ML estimates for known or invented materials (not calculations).

Q: What does ML-r2SCAN+rVV10 give for the 1L-PtTe2/Mg(10-10) interface?
A: The unrelaxed work of separation is 0.76 J/m².

Q: What does ML-r2SCAN+rVV10 give for monolayer Bi2Te3 on Ta(111)?
A: The unrelaxed work of separation is 4.16 J/m².

Task: estimate the ML-r2SCAN+rVV10 result for the 1L-arsenene/Au(100) interface.
Answer: unrelaxed work of separation 0.96 J/m²

Task: estimate the ML-r2SCAN+rVV10 result for monolayer antimonene on Pb(111).
Answer: unrelaxed work of separation 0.42 J/m²

Task: estimate the ML-r2SCAN+rVV10 result for the 1L-ZrNCl/Td-WTe2 interface.
Answer: unrelaxed work of separation 0.22 J/m²

Task: estimate the ML-r2SCAN+rVV10 result for monolayer GaS on Re(10-10).
Answer: unrelaxed work of separation 1.67 J/m²

Task: estimate the ML-r2SCAN+rVV10 result for the 1L-PtTe2/Cr(110) interface.
Answer: unrelaxed work of separation 2.00 J/m²

Task: estimate the ML-r2SCAN+rVV10 result for monolayer α-In2Se3 (octahedral In down) on Rh(100).
Answer: unrelaxed work of separation 3.63 J/m²

Q: What does ML-r2SCAN+rVV10 give for the 1L-ZrSe2/ZrSiTe interface?
A: The unrelaxed work of separation is 0.27 J/m².

Task: estimate the ML-r2SCAN+rVV10 result for the 1L-PtTe2/TiSe2 interface.
Answer: unrelaxed work of separation 0.30 J/m²

Q: What does ML-r2SCAN+rVV10 give for monolayer GaSe on Td-MoTe2?
A: The unrelaxed work of separation is 0.23 J/m².

Q: What does ML-r2SCAN+rVV10 give for monolayer WS2 on Nb(100)?
A: The unrelaxed work of separation is 2.01 J/m².

Q: What does ML-r2SCAN+rVV10 give for the 1L-HfS2/Cd(10-10) interface?
A: The unrelaxed work of separation is 0.45 J/m².

Q: What does ML-r2SCAN+rVV10 give for monolayer BiOI on PdTe2?
A: The unrelaxed work of separation is 0.23 J/m².

Q: What does ML-r2SCAN+rVV10 give for monolayer α-In2Se3 (tetrahedral In down) on PdBi2?
A: The unrelaxed work of separation is 0.32 J/m².

Q: What does ML-r2SCAN+rVV10 give for the 1L-MoTe2/ZrSiS interface?
A: The unrelaxed work of separation is 0.32 J/m².

Q: What does ML-r2SCAN+rVV10 give for monolayer PtSe2 on TiC(100)?
A: The unrelaxed work of separation is 0.65 J/m².

Q: What does ML-r2SCAN+rVV10 give for the 1L-α-In2Se3 (octahedral In down)/1T-TaS2 interface?
A: The unrelaxed work of separation is 0.26 J/m².

Q: What does ML-r2SCAN+rVV10 give for the 1L-PdSe2/Pd(111) interface?
A: The unrelaxed work of separation is 1.81 J/m².

Q: What does ML-r2SCAN+rVV10 give for monolayer BiOI on VN(100)?
A: The unrelaxed work of separation is 0.39 J/m².

Q: What does ML-r2SCAN+rVV10 give for the 1L-h-BN/TiN(110) interface?
A: The unrelaxed work of separation is 0.73 J/m².

Q: What does ML-r2SCAN+rVV10 give for the 1L-MoSSe (Se side down)/As(01-12) interface?
A: The unrelaxed work of separation is 0.38 J/m².

Q: What does ML-r2SCAN+rVV10 give for the 1L-MoSSe (S side down)/graphite interface?
A: The unrelaxed work of separation is 0.33 J/m².

Q: What does ML-r2SCAN+rVV10 give for the 1L-ZrSe3/NiSi2(110) interface?
A: The unrelaxed work of separation is 0.72 J/m².